Surrogate-model predictions

At the estimated HSE06 level, substitutional Ge on the Y sublattice next to an extra, interstitial C atom in cubic Y2O3 (Ia-3) shows a binding energy for E_F pinned at mid-gap of 1.61 eV. According to estimated r2SCAN, vacancy-mediated Mn diffusion in CoSi2 (Fm-3m) (fluorite-type, on Si's site, paired with a vacancy of Si) has a diffusion barrier of 1.82 eV.